ML-r²SCAN+rVV10 with HSE06 band edges predicts that hexagonal CdS (10-10) on top of PuBr3-type DyCl3 (010) (remark: 4f levels left out) has a VBO (CdS − DyCl3) of 1.9 eV.
ML-HSE06 predicts that olivine-type Ca2SiSe4(100) surface (from the bulk band edges) has an ionization potential of 6.7 eV.
ML-r²SCAN+rVV10 predicts that amorphous SiZrON (20.7 at.% Si, 13.8 at.% Zr, 59 at.% O and 6.6 at.% N) (remark: a learned potential made the glass) has a tensile modulus of 94 GPa.
ML-r²SCAN gives a neutral Ca vacancy in CaAl2Ge2 in I4/mmm (Ca-rich) a ΔE_f of 2.1 eV.
ML-HSE06 predicts that PdSn7Sr7Ba7Rb2 in P312, trigonal has an estimated band-gap energy of 0.4 eV.
ML-r²SCAN predicts that Ca2Pd2Mg15 intermetallic in R-3m, rhombohedral has an estimated band-gap energy of 0.0 eV.
ML-r²SCAN predicts that a (001)-oriented surface of Ni7Ge8 (nickel germanide) in P2/m, monoclinic has a work function of 4.6 eV.
ML-r²SCAN predicts that Al7Ga7SbAs13(41-50) surface in R3, rhombohedral has a surface energy of 0.8 J/m2.
ML-r²SCAN+rVV10 gives a cubic PbS (100)/monoclinic Ga4GeO8 (20-1) stack (remark: this method failed a lab check) a work of separation per unit area of 0.3 J/m2.
ML-r²SCAN gives the Pd_Si + Si_Pd antisite pair in La2Pd5Si2 (lanthanum palladium silicide) in P4/mmm, tetragonal (charge: 0) a formation energy of a close antisite pair of 1.4 eV.
ML-HSE06 with spin–orbit coupling predicts that the AlP/Si1−xGex (x = 0.9375) heterojunction (substrate: GaAs(110)) (remark: this method failed a lab check) has a VBO (AlP − Si0.0625Ge0.9375) of -1.6 eV.
ML-r²SCAN predicts that the a-SiO2/a-HfO2 interface with Ga–Al oxide interlayer (cation ratio 50:50) (remark: a learned potential made the glass; this method failed a lab check; the HfO2 is largely crystalline) has a ΔVt of 0.17 V.
ML-r²SCAN with HSE06's shift predicts that amorphous tantalum silicon zinc phosphorus oxide (Ta0.33Si0.3Zn0.28P0.09O1.93) (remark: a learned potential made the glass; this method failed a lab check) has an estimated Tauc gap energy E_T of 5.1 eV.
ML-r²SCAN+U predicts that CsFeGaF6 (cesium iron gallium fluoride) in Imma, orthorhombic (remark: without LO-TO splitting) has a top zone-centre optical mode of 590 cm⁻¹.
ML-r²SCAN predicts that amorphous silicon yttrium hafnium oxide (Si0.44Y0.34Hf0.22O1.83) (remark: a learned potential made the glass) has a static dielectric constant ε_0 of 11.
ML-r²SCAN+rVV10 predicts that a ZrC (100) contact to ML SnS2 has a work of separation without relaxation of 0.9 J/m2.
ML-r²SCAN+rVV10 gives Nd2ZrSi6Ni4Ru3(011) surface in P1, triclinic a work function of 3.9 eV.
ML-r²SCAN predicts that amorphous Al70Se19Ta11 oxide (remark: a learned potential made the glass) has a formation energy per atom (ΔE_f) of -2.8 eV/atom.
ML-HSE06 predicts that C on N's site in Ca2TaN3 in C2/c (remark: further charges may be stable) has an acceptor ionization energy (0/−) of 1.0 eV.
ML-r²SCAN gives Na9V2In2I3O11 in Cc a high-frequency relative permittivity of 3.0.
ML-r²SCAN gives Co and Pd on each other's sites in PdCo2 in Fm-3m (charge: 0) a formation energy of a close antisite pair of 0.2 eV.
ML-r²SCAN+rVV10 and HSE06 gives SnAs2F12 in P-1, triclinic a high-frequency relative permittivity of 2.3.
ML-r²SCAN predicts that crystalline MoV on amorphous ZrO2 (remark: a learned potential made the glass) has an ideal work of separation with unrelaxed surfaces of 3.2 J/m2.
an ML model of the study of adsorption in HSE06 (starting from r²SCAN's structures) gives RbB4CN3(001) surface in C2/c, monoclinic an adsorption energy E_ads of CO calculated with the HSE06 hybrid functional of -0.3 eV.
ML-r²SCAN predicts that a dilute Zr impurity in face-centered cubic Pt has a solution enthalpy referenced to the pure solute element of -4.4 eV.
ML-r²SCAN gives AuZnTi4Ta2C2 in P4/mmm, tetragonal an estimated band-gap energy of 0.0 eV.
ML-r²SCAN predicts that Sr3Mg2In4 in C2/m has a formation energy from the elements of -0.5 eV/atom.
ML-r²SCAN+rVV10 with HSE06 band edges predicts that Ni (111) on top of MgTiO3 (10−14) has a Φ_Bn of 1.3 eV.
ML-r²SCAN gives KPbSb (potassium lead antimonide) in Pnma, orthorhombic an estimated band-gap energy of 0.8 eV.
ML-r²SCAN+rVV10 with HSE06 band edges gives trigonal SrMg2N2 (10-11) on top of cubic CrN (100) a VBO (SrMg2N2 − CrN) of -0.6 eV.
ML-r²SCAN+rVV10 with HSE06 band edges gives P42/mnm MnF2(100) on Pm-3m LaAlO3(110) a VBO (MnF2 − LaAlO3) of 0.4 eV.
ML-r²SCAN gives NiBa7Rb2As6O24 in Pnnn, orthorhombic a formation energy from the elements of -2.3 eV/atom.